Rough figures, taken from calculations and perturbed at random

With approximate HSE06, we obtain for Ga on Al's site next to N on O's site in α-Al2O3 a pair binding energy (Ga_Al(0) + N_O(+2) → Ga_Al–N_O(+2)) of -0.18 eV.